Estimates from a network trained on simulations for possibly hypothetical materials (not first-principles results)

compound	space group	theory	result
Al2BiSb	Pmc21	ML-r²SCAN+rVV10	hole density-of-states effective mass 0.67 m_e
hexagonal GaFeCu9Ni6	P6_3/mmc	ML-DFT (r2SCAN)	DOS(EF) 0.582 per eV per atom